Estimates for ideal, clean interfaces

ML-estimated r2SCAN+rVV10 gives Rh(001) on Cu2O(111) (cuprite structure) (remark: this method failed a lab check: a work of adhesion's change between two substrates) a work of separation W_sep of 2.62 J/m2.